Machine-learning estimates, not calculations

Calculations on PtSi(100) deposited on RuB₂(001) with ML-estimated r²SCAN+rVV10 yield a work of separation of 3.6 J/m^2.
Calculations on Pm-3m LaPb3(111) on P63/mmc Er(0001) with ML-estimated r²SCAN+rVV10 yield a work of separation of 2.1 J/m^2.
Calculations on V₃Ge(100) deposited on NbIr(101) with ML-estimated r²SCAN+rVV10 yield a work of separation of 4.5 J/m^2.
With ML-estimated r²SCAN+rVV10, we obtain for LuRh₂(111) deposited on WN(101̄0) a work of separation of 2.8 J/m^2.
Calculations on Pm-3m SrMg(110) on Pm-3m NbIr3(100) with ML-estimated r²SCAN+rVV10 yield a work of separation of 3 J/m^2.
Calculations on Pnnm CuSe2(101) on Fm-3m LiH(100) with ML-estimated r²SCAN+rVV10 (remark: this method failed a lab check: work of separation) yield a work of separation of 0.5 J/m^2.
Calculations on AuSn₄(010) deposited on Hf(101̄0) with ML-estimated r²SCAN+rVV10 yield a work of separation of 2.8 J/m^2.
Calculations on MgF₂(100) deposited on Mg₂Si(110) with ML-estimated r²SCAN+rVV10 yield a work of separation of 1.1 J/m^2.
Calculations on HfN(100) deposited on ZnIn₂Se₄(001) with ML-estimated r²SCAN+rVV10 (remark: this method failed a lab check: work of separation) yield a work of separation of 1.6 J/m^2.
Calculations on TiRe(100) deposited on Ag₃PS₄(100) with ML-estimated r²SCAN+rVV10 (remark: this method failed a lab check: work of separation) yield a work of separation of 3.3 J/m^2.
Calculations on NiGe(001) deposited on Be(101̄0) with ML-estimated r²SCAN+rVV10 yield a work of separation of 2.4 J/m^2.
Calculations on MoSi₂(110) deposited on CaO₂H₂(0001) with ML-estimated r²SCAN+rVV10 (remark: this method failed a lab check: work of separation) yield a work of separation of 0.5 J/m^2.